Estimates, from a fitted model

# ML-estimated band gap energy [electron volts]; ML-estimated Debye θ [kelvin]; ML-estimated dielectric constant ε_∞
GeSe3V | 0.9 226 9.9
PrB3Cl12 | 6.0 178 2.83
Sr0.06Ca1.94AsBr | 2.4 277 5.2
Sr2InCuSe4 | 1.8 224 6.2
CuHg2Ga0.92Al0.08Se4 (I-42m, #121) | 0.59 187 9.7
MgSb4 | 0.42 205 19.6
TlBi0.6Cr0.4P2S7 | 1.5 202 6.4
Sb0.21GaP0.79 | 1.8 387 10.1
Li3P0.5As0.5 | 1.8 534 6.3
ZrCuN2 | 1.4 462 12.1
Li3LaGd6S12 | 2.6 288 6.6
Cu1.84Li0.16SnS3 | 1.0 280 8.8
Sb1.2Bi0.8Te3 | 0.15 164 43.6
PrTaO4 | 4.4 404 4.56
Tb0.94Nd0.06Cu3Te3 | 0.38 212 12.4
K3Tl4W2Cl15 | 1.7 137 3.48
YbLu0.94Tb0.06MgMnO6 | 2.0 467 4.67
Ba2P1.84As0.16O7 | 6.4 343 2.68
Sn3AsO5F | 2.7 257 4.62
KY2Ag3Se5 | 1.8 212 6.7
KBSbAs2HO9 | 4.2 343 2.99
K2Ca3Cd8Sn3P12 | 1.2 266 10.3
Br6Pb3.2Zn0.8Se | 2.7 126 5.7
BeS0.03Se0.97 | 3.9 453 5.6
BiN4HO12 | 3.6 241 3.10
Ca0.06Ba0.94ZrV2O8 | 2.9 351 3.70
Cs2Y2As2Os6O19 | 0.80 319 6.3
Cs0.6Rb0.4Br | 6.9 136 2.56
CsZr0.53W1.47O6 (Fd-3m, #227) | 3.5 292 3.97
TlBa2Ho0.9Er0.1Cu2O7 | 1.5 337 6.1
Nd3W(IO2)3 | 2.7 239 4.88
Lu2Pt2O7 | 2.0 375 6.0